Surrogate-model predictions

We ran estimated r2SCAN+rVV10 on P4/mmm TiAl(110) on I-42d CuInSe2(101) (remark: this method failed a lab check: work of separation) and found that its work of separation is 1.87 J/m².